Properties predicted by machine learning for real and hypothetical materials (not calculations)

When CsIrCdH₆ [#149] is calculated with ML-r2SCAN, the effective mass (holes) is 2.24 mₑ.

When the (11-26) surface of InBO3 [R-3c] (from the bulk band edges) is calculated with ML-HSE06, the E_vac − E_VBM is 8.53 eV.

When BaRh₂Sn [#166] is calculated with ML-r2SCAN, the bulk modulus B is 71 GPa.

When RbNa2AlO3 [Pnma] is calculated with ML-r2SCAN, the enthalpy of formation is -2.21 eV atom⁻¹.

When BeO(112̄0) with a TiAl₃(001) overlayer is calculated with ML-r²SCAN+rVV10 with HSE06 band edges (remark: this method failed a lab check), the n-type SBH is 4.54 eV.

When ordered CsNa₀.₅Li₀.₅YScO₄ [#63] is calculated with ML-r²SCAN+rVV10, averaged at 300 K, the mean hole effective mass mh* is 3.22 mₑ.

We ran ML-r²SCAN+rVV10 on Nb(110) on Mo-ended MoC(0001) (tungsten carbide structure) (remark: this method failed a lab check) and found that its W_sep is 4.95 J/m^2.

When N vacancy in Zn2TaN3 [C2/m] is calculated with ML-HSE06 (remark: further charges may be stable), the (1+/0) defect level above the top of the valence band is 2.24 eV.

We ran ML-r2SCAN on Li₂MoS₄ [#29] and found that its elastic shear modulus is 9.2 GPa.

When amorphous Te-Se-Ge-Si (20 at.% Se, 13 at.% Ge and 7 at.% Si, balance Te) is calculated with an ML model of a learned potential, the specific mass is 4.88 g/cm3.

We ran ML-r²SCAN+rVV10 with HSE06 band edges on Ag₃PSe₄(010) with a ZrB₂(101̄1) overlayer (remark: this method failed a lab check) and found that its n-type SBH is 0.68 eV.

We ran ML-r2SCAN on FrBiTe₂ [#166] and found that its enthalpy of formation is -0.72 eV atom⁻¹.

When a neutral Mg vacancy in Mg3Nb2Te8 [Cmce] (Mg-rich) is calculated with ML-r2SCAN, the formation energy E_f is 2.85 eV.

When amorphous Se-Ge-Sn-Te (18 at.% Ge, 11 at.% Sn and 10 at.% Te, balance Se) is calculated with ML-r²SCAN+rVV10 (remark: a learned potential made the glass), the formation energy is -0.18 eV atom⁻¹.

When La₃₅Tm₅Bi₃₂Sb₇P [#5] is calculated with ML-HSE06 (remark: 4f levels left out), the estimated band-gap energy is 0.00 eV.

When amorphous Se-Ti-W (41 at.% Ti and 5 at.% W, balance Se) is calculated with ML-r²SCAN+rVV10 (remark: a learned potential made the glass), the gravimetric density is 5.20 g/cm3.